All values below are estimates from a machine-learned model of what the named method would give, not calculations or measurements. Some random noise has been added.

The short answer is that the ML-DFT (r2SCAN) minimum segregation energy (interface minus semiconductor interior, at the most favourable site) for H at an interstitial site at the interface of ZrMo₂ (relaxed from COD 1522745) on Si(110) (remark: an idealized interface) is -1.26 eV.
The ML-DFT (r2SCAN) result for the segregation energy (dopant energy at the best interface site minus that inside the semiconductor) of the Nb_i defect at an interface site in the YAu/Si(110) stack (remark: an idealized interface) is about -2.2 eV.
ML-DFT (r2SCAN) | an interface between PtGe (MnP type) and Si(100) containing a single Al interstitial (remark: an idealized interface) | segregation energy | -2.9 eV
Entry for a single O interstitial at the buried interface of LaSi (FeB type)-covered Ge(100) (remark: an idealized interface): ML-DFT (r2SCAN) segregation energy per dopant atom = about -3.3 eV.
Estimated interface segregation energy for the P_Si substitutional defect at the boundary between Si(111) and a film of Hf₃Si₂ (remark: an idealized interface) (ML-DFT (r2SCAN)): -1.13 eV.
[ML-DFT (r2SCAN)] The dopant segregation energy for Nb at an interstitial site at the ErSi/Si(110) interface (remark: an idealized interface) is -1.13 eV.
This section concerns Hf at an interstitial site at the interface of Ga on Si(111) (remark: an idealized interface), whose segregation energy (best interface site versus semiconductor bulk, negative values favour pile-up) in ML-DFT (r2SCAN) is about -3.5 eV.
In the ML-DFT (r2SCAN) description of Se occupying one Si site at the plane of contact between Co and SiGe(110) (remark: an idealized interface), the dopant segregation energy is about -2.2 eV.
